Estimates, from a fitted model

For each compound: ML-estimated melting point [kelvin]; ML-estimated highest phonon frequency [wavenumbers]
PtMgCl6: 670 380
SnEu2: 1500 120
Ga3Ce: 1500 220
Al2Ge: 930 300
LiPb3 (Pm-3m): 650 170
PtHo2: 1800 170
Cd3Cu7: 1000 230
Er3Tl2O2: 1700 420